{"formula": "(101)-oriented tetragonal Hf2Pd surface", "sg": "I4/mmm", "xc": "ML-r²SCAN", "tensile surface stress averaged over directions [N/m]": 2.10}
{"formula": "(010)-oriented orthorhombic LaAl2CuGeSbO10 surface", "sg": "Pmm2", "xc": "ML-r²SCAN", "tensile surface stress averaged over directions [N/m]": 1.13}
{"formula": "(10-10)-oriented trigonal Ti3S surface", "sg": "P-31c", "xc": "ML-r²SCAN", "tensile surface stress averaged over directions [N/m]": 0.87}
{"formula": "triclinic Pr2GeO4(CN2)", "sg": "P-1", "case": "(010)-oriented surface", "xc": "ML-r²SCAN", "tensile surface stress averaged over directions [N/m]": 1.39}